crystal, space group, system, functional, coherences' conductivity κC as a percentage of total lattice thermal conductivity
monoclinic SrAgScS3, "P21/m, No. 11", at 300 K, ML-DFT-r2SCAN, 17.9
tetragonal Ca3Y2Ti2Fe3O14, "P4/mmm, No. 123", at 300 K, ML-r²SCAN+U, 28.0
triclinic TiSi7As8S8, "P1, No. 1", at 300 K, ML-DFT-r2SCAN, 1.8
trigonal ordered Ba0.5Sr0.5AgSb, "P-3m1, No. 164", at 300 K, ML-r²SCAN+rVV10, 3.7
monoclinic Ra2La3SiBiO10, "P21/c, No. 14", at 300 K, ML-DFT-r2SCAN, 34.1
tetragonal AgCuIn2Te4, "I-4, No. 82", at 300 K, ML-r²SCAN+rVV10, 2.7
LaCl3, P63/m, at 300 K, ML-r²SCAN+rVV10, 7.0
monoclinic CuPt2S4, "P2/m, No. 10", at 300 K, ML-DFT-r2SCAN, 1.1